Neural-network predictions for known or invented materials:

With ML-r2SCAN and r2SCAN+rVV10, we obtain for LiAgBi₂S₄ (P2/m, No. 10) an optical permittivity ε_opt of 12.
With ML-r2SCAN+rVV10, we obtain for Cu₃Au (111) on TaSi₂ (0001) (remark: this method failed a lab check) a reversible work per unit area to separate the interface into two free surfaces of 3.3 J/m2.
Calculations on SmTe₈Mo₆Pd₄Se₆ (R3, No. 146) with ML-r²SCAN yield a K0 of 64 GPa.
Calculations on amorphous Hf40Al37Zr23 oxide with ML-r2SCAN+rVV10 (remark: a learned potential made the glass) yield an E_form of -3.5 eV atom⁻¹.
With ML-r²SCAN, we obtain for a neutral hafnium monovacancy (VHf) in Hf₂As (Pnnm, No. 58) (Hf-rich conditions) an energy of formation of 2.0 eV.
Calculations on Ca₃Ag₂Ge₃ (Cmcm, No. 63) with ML-r²SCAN yield a free-carrier plasma frequency of 3.1 eV.
Calculations on AgPdCrO4 (Imma) with ML-r2SCAN+U yield an effective mass of electrons of 0.9 mₑ.
With ML-HSE06 + spin-orbit coupling, we obtain for the AlAs₁₋ₓPₓ (x = 0.5)/InₓAl₁₋ₓP (x = 0.125) interface grown on GaAs(001) (remark: this method failed a lab check) a conduction band offset Ec(In₀.₁₂₅Al₀.₈₇₅P) − Ec(AlAs₀.₅P₀.₅) of -0.1 eV.
With ML-r2SCAN+rVV10, we obtain for phosphorene monolayer supported on graphite an unrelaxed work of separation W_sep of 0.3 J/m2.
Calculations on Zn₂InNO₆ (P1, No. 1) with ML-r2SCAN+D4 yield a ΔEf of -1.2 eV atom⁻¹.
With ML-r²SCAN, we obtain for P in Rh at 550 K a free energy of grain boundary segregation of -1.5 eV.
With an ML model of the study of a defect (r2SCAN, against HSE06's band edges, with one trapped carrier's self-interaction removed), we obtain for sodium at the aluminum position (NaAl) in ordered In₀.₂₅Al₀.₇₅As (P-43m, No. 215) (remark: further charges may be stable) a ΔEf of the defect at midgap under optimal growth conditions for its formation of 1.8 eV.
With ML-HSE06 + spin-orbit coupling, we obtain for Al0.0625Ga0.9375As0.5625Sb0.4375/In0.375Al0.625As0.6875Sb0.3125 on InP(001) (remark: this method failed a lab check) a valence band offset Ev(Al₀.₀₆₂₅Ga₀.₉₃₇₅As₀.₅₆₂₅Sb₀.₄₃₇₅) − Ev(In₀.₃₇₅Al₀.₆₂₅As₀.₆₈₇₅Sb₀.₃₁₂₅) of 0.2 eV.
Calculations on amorphous Si90Zr10 oxynitride with 88% N with ML-r2SCAN with HSE06's shift (remark: a learned potential made the glass; this method failed a lab check) yield a predicted E_Tauc of 3.6 eV.
Calculations on a Ba₄Ir(001) slab (Cmmm, No. 65) with ML-r2SCAN+rVV10 yield a γ_surf of 0.3 J/m2.
Calculations on a V₂Re(001) slab (I4/mmm, No. 139) with ML-LDA yield a work function of 4.1 eV.